Learned estimates of DFT results for possibly hypothetical materials.

tetragonal RbCr6Fe3RhO14 (#129) by ML-r2SCAN+U and HSE06 -> static k value 11.9
orthorhombic La3SbO3 (#69) by ML-DFT-r2SCAN -> static k value 27.4
monoclinic potassium neodymium niobium oxide (KNd2NbO6) (#12) by ML-DFT-HSE06 -> static k value 14.1
trigonal calcium magnesium fluoride (Ca2MgF6) (#164) by ML-r2SCAN0 -> static k value 11.3
triclinic Sr3O2(SO4) (#2) by ML-DFT-r2SCAN -> static k value 10.1
ScGa3O6 (R-3) by ML-DFT-r2SCAN -> static k value 15.6
triclinic lanthanum bismuth sulfide (La4Bi2S9) (#1) by ML-DFT-r2SCAN -> static k value 28.6
monoclinic Cr2Ge2PtSe2S4 (#8) by ML-r2SCAN+U and HSE06 -> static k value 14.1
monoclinic bismuth titanium selenide (Bi2Ti2Se7) (#9) by ML-r2SCANh -> static k value 54.9
monoclinic lead phosphate (#14) by ML-DFT-r2SCAN -> static k value 25.8
monoclinic strontium chromate (#12) by ML-DFT-HSE06 -> static k value 7.3
MgNi5O10 (P213) by ML-r2SCAN+U and HSE06 -> static k value 10.4
rhombohedral chromium(III) sulfate (#148) by ML-r2SCAN+U and HSE06 -> static k value 6.37
orthorhombic Rb-Hg-Sn compound Rb2HgSn (#63) by ML-DFT-r2SCAN -> static k value 14.3
monoclinic LaZn2Cu2AuSO4 (#4) by ML-DFT-HSE06 -> static k value 12.7
tetragonal Li2AgAsS4 (#121) by ML-r2SCAN and r2SCAN+rVV10 -> static k value 8.0
monoclinic Sr3Sn2GeO9 (#12) by ML-r2SCAN+U and PBEsol+U -> static k value 20.6
orthorhombic Ga2SiO5 (#36) by ML-DFT-r2SCAN -> static k value 7.5
monoclinic Np9SbAsSe18 (#12) by ML-r2SCAN and r2SCAN+rVV10 -> static k value 23.0
monoclinic lanthanum yttrium sulfide (#11) by ML-DFT-r2SCAN -> static k value 18.2
orthorhombic Ba4Zr4Se9O3 (#74) by ML-DFT-r2SCAN -> static k value 35.1
triclinic Ba8Mg3Rh2Cl18F12 (#2) by ML-DFT-r2SCAN -> static k value 9.5
monoclinic SiCO4 (#13) by ML-DFT-r2SCAN -> static k value 3.91
monoclinic barium tantalum zinc oxide (Ba2Ta4ZnO13) (#15) by ML-DFT-r2SCAN -> static k value 22.9
triclinic Ca2BeTl3PF6 (#1) by ML-DFT-r2SCAN -> static k value 19.0
Cu4VO4 (P-1) by ML-r2SCAN+U, with HSE06's ε∞ -> static k value 13.4
Ba3SrB2Ta2O12 (Pn-3m) by ML-HSEsol -> static k value 38.6
monoclinic magnesium indium chloride (Mg3In2Cl8) (#12) by ML-r2SCAN and r2SCAN+rVV10 -> static k value 9.6
monoclinic WSb2O5 (#15) by ML-r2SCAN+U and HSE06 -> static k value 18.3
Cs3BiBr6 (P42/m) by ML-r2SCAN and r2SCAN+rVV10 -> static k value 7.5
triclinic Ca2MgZn3Fe3Cl21 (#2) by ML-r2SCAN+U and HSE06 -> static k value 5.98
Nd3Lu13O24 (C2) by ML-r2SCAN and HSE06 -> static k value 12.8